crystal, symmetry, method, largest phonon DOS gap [cm^-1]
AgCa2InO4, I-42m, ML-r2SCAN meta-GGA, 43
RbMn2Fe3F16, P21/c, ML-r²SCAN+U, 27
TiTaVO6, P-1, ML-r2SCAN meta-GGA, 11
Li2Te3, "Pnnm, no. 58", ML-r2SCAN meta-GGA, 25